Calculated results with some random noise added

alpha-quartz SiO2 (space group P3221), Ge on Si's site next to Hf on Si's site | approximate HSE | transition level above valence band (0/-1) 7.22 eV
3C-SiC, vacant carbon site | approximate HSE | transition level above valence band (+1/0) 1.68 eV
ordered Hf0.5Zr0.5O2 (space group Pc), zirconium-site aluminum adjacent to oxygen-site fluorine, compositionally ordered alloy | approximate HSE | transition level above valence band (-1/-2) 5.61 eV
ferroelectric orthorhombic HfO2, oxygen-site fluorine adjacent to oxygen-site nitrogen | approximate HSE | transition level above valence band (+2/+1) 1.41 eV